Output of a DFT surrogate

Compound  Symmetry  Theory  Daylight through a 10 nm film [%]
tetragonal Ca2SbSn3Y4  P-4m2, #115  ML-DFT-r2SCAN  30
hexagonal AlSc5Sn3  P63/mcm, #193  ML-DFT-r2SCAN  28